Estimated by a model fitted to DFT

Task: estimate the ML-HSE06 result for substitutional Br on the Ge sublattice beside As replacing a Ge atom in diamond-cubic Ge in Fd-3m.
Answer: binding energy associated with As_Ge(+1) + Br_Ge(+1) → As_Ge–Br_Ge(+2) 0.55 eV

Task: estimate the ML-predicted HSE06 result for the C_Ga-Li_i pair in hexagonal GaN.
Answer: binding energy of the pair in charge state +1 0.66 eV

Task: estimate the surrogate HSE06 result for a complex of substitutional Zn on the Si sublattice and an O vacancy in α-quartz SiO2.
Answer: energy released by the reaction Zn_Si(-1) + v_O(0) → Zn_Si–v_O(-1) 3.25 eV

Q: What does ML-estimated hybrid DFT (HSE06) give for La on the Sn site neighboring an interstitial vanadium atom in α-SnO?
A: The binding energy Eb (energy released on pairing) for EF = Ev + Eg/2 is 0.95 eV.

Q: What does ML-estimated HSE06 give for a sodium atom occupying a gallium site paired with interstitial lithium in β-Ga2O3?
A: The binding energy (positive if they attract) (Fermi level at the host's own trapped hole's level) is 0.27 eV.

Task: estimate the estimated HSE06 result for a Ba_C substitution next to Zn substituting for C in C in Fd-3m.
Answer: defect-pair binding energy for Ba_C(0) + Zn_C(-1) → Ba_C–Zn_C(-1) 5.7 eV

Q: What does ML-estimated HSE06 give for substitutional Sn on the Si site in the first coordination shell of Ag occupying one Si site in Si-I?
A: The stabilization energy of the pair in Ag_Si(+1) + Sn_Si(0) → Ag_Si–Sn_Si(+1) is 0.34 eV.

Q: What does surrogate HSE06 give for interstitial C next to interstitial vanadium (V, which isn't a vacancy) in HfO2 in Pca21?
A: The pairing energy for C_i^- + vanadium_i^+ → (C_i–vanadium_i)^0 (positive if bound) is 1.55 eV.